## monoclinic C12H18F2O3S [C2/m]
ML-r²SCAN+rVV10 results
hole mass: 12 m_e